Estimates for ideal, clean interfaces

Within estimated r²SCAN+rVV10, MgCu2(111) on top of Ta5Si3(110) is found to have a work of separation of 3.61 J/m2. Within estimated r²SCAN+rVV10, the Zr-terminated Zr2SnC(0001)–CuAu(101) interface (remark: this method has passed no lab check, and failed one on pairs that react) is found to have a work of separation of 3.75 J/m2.